Estimates for ideal, clean interfaces

According to ML-r2SCAN+rVV10, I4/mmm Rb2CaH4(001) on F-43m BP(100) has a work of separation W_sep of 1.5 J/m².
At the ML-r2SCAN+rVV10 level, orthorhombic ZrGe₂(010) on orthorhombic Sr₂Ge(001) (remark: this method failed a lab check: work of separation) shows a work of separation W_sep of 1.6 J/m².
According to ML-r2SCAN+rVV10, monoclinic XeF₄(102̄) on orthorhombic Sr₂Ta₂O₇(010) has a work of separation W_sep of 0.6 J/m².
According to ML-r2SCAN+rVV10, tetragonal MnIr(112) on orthorhombic Cu₂SnTe₃(121) has a work of separation W_sep of 2.2 J/m².
According to ML-r2SCAN+rVV10, Re(0001) on Pd-ended PdCoO2(0001) (delafossite structure) (remark: this method has passed no lab check, and failed one on pairs that react) has a work of separation W_sep of 5.6 J/m².
At the ML-r2SCAN+rVV10 level, hexagonal LaCu₂(0001) on hexagonal Zr(101̄0) shows a work of separation W_sep of 3.3 J/m².
According to ML-r2SCAN+rVV10, Re(0001) on ReB2(10−10) (rhenium diboride structure) (remark: this method has passed no lab check, and failed one on pairs that react) has a work of separation W_sep of 5.2 J/m².
According to ML-r2SCAN+rVV10, trigonal TiTe₂(0001) on cubic BaS(100) (remark: this method failed a lab check: work of separation) has a work of separation W_sep of 0.4 J/m².
According to ML-r2SCAN+rVV10, monoclinic PbTi₃O₇(101) on cubic CaF₂(111) has a work of separation W_sep of 0.8 J/m².
According to ML-r2SCAN+rVV10, cubic Co₂FeAl(111) on rhombohedral InSe(0001) (remark: this method failed a lab check: work of separation) has a work of separation W_sep of 1.5 J/m².
According to ML-r2SCAN+rVV10, Fd-3m ScNi2(110) on P63/mcm Zr5Ge3(10-10) has a work of separation W_sep of 3.6 J/m².
At the ML-r2SCAN+rVV10 level, rhombohedral PtTe(0001) on tetragonal ScPO₄(100) (remark: this method failed a lab check: work of separation) shows a work of separation W_sep of 0.3 J/m².